crystal  space group  system  method  remark  result
Ag3Sn on AlP(001)  -  -  ML-r2SCAN  -  interfacial energy γ 0.9 J m-2
In0.875Al0.0625Ga0.0625Sb/In0.75Ga0.25Sb on In0.9375Ga0.0625Sb(001)  -  -  ML-HSE06 with spin–orbit coupling  this method failed a lab check  E_c(In0.75Ga0.25Sb) - E_c(In0.875Al0.0625Ga0.0625Sb) -0.1 eV
diamond (100) covered by PdIn  -  -  ML-r2SCAN with HSE06 band edges  this method failed a lab check  n-type Schottky barrier height 4.5 eV
tetragonal Al1 Bi4 Ga4  P42/nmc, No. 137  -  ML-r2SCAN+rVV10  -  ΔH_f 0.1 eV per atom
LiCu7Ga8O16  C2/m  (120) surface  ML-r2SCAN  -  E_vac − E_VBM 4.8 eV
Ca2NBr  R-3m  (10-14) surface, from the bulk band edges  ML-HSE06  -  E_vac − E_VBM 4.3 eV
Zr4VMo12SbO48  P3  -  ML-r2SCAN+rVV10  -  effective hole mass 24 mₑ
crystalline Ti3TaC4 on amorphous Al2O3  -  -  ML-r2SCAN  a learned potential made the glass; this method failed a lab check  Φ_m,eff 4.3 eV